Estimates from a network trained on simulations for possibly hypothetical materials (not calculations):

With ML-r²SCAN+U, we obtain for Mg14CoCrO16 (P4/mmm) a Debye temperature of 887 K.